Rough figures, taken from calculations and perturbed at random

At the approximate hybrid DFT (HSE06) level, a V_{Ga}-H_{i} pair in beta-Ga2O3 (remark: v_Ga–H_i(+2) can rearrange into a lower defect; the host may rearrange around v_Ga–H_i(+2); the host may rearrange around v_Ga–H_i(+1); v_Ga–H_i can rearrange into a lower defect) shows a (+2/+1) CTL above the VBM of 0.84 eV.
At the approximate hybrid DFT (HSE06) level, a Ba_{Hf}-Mg_{Hf} pair in monoclinic HfO2 (remark: the host may rearrange around Ba_Hf–Mg_Hf(0); the host may rearrange around Ba_Hf–Mg_Hf(-2)) shows a (0/-2) CTL above the VBM of 1.4 eV.
At the approximate hybrid DFT (HSE06) level, a F_{O}-H_{i} pair in HfZrO4 (Pc) (chemically ordered alloy) shows a (0/-2) CTL above the VBM of 5.58 eV.
At the approximate hybrid DFT (HSE06) level, As on Si's site next to P on Si's site in α-quartz SiO2 (P3221) (remark: the host may rearrange around As_Si–P_Si(0)) shows a (+2/0) CTL above the VBM of 2.57 eV.
At the approximate hybrid DFT (HSE06) level, a Zn_{Ga}-Ga_{i} pair in wurtzite GaN (P63mc) (remark: Zn_Ga–Ga_i(+2) has rearranged away from the named sites; Zn_Ga–Ga_i(0) has rearranged away from the named sites) shows a (+2/0) CTL above the VBM of 2.85 eV.
According to approximate hybrid DFT (HSE06), C on O's site next to Sc on Zr's site in monoclinic ZrO2 (P21/c) (remark: C_O–Sc_Zr(+3) has rearranged away from the named sites) has a (+3/+1) CTL above the VBM of 3.17 eV.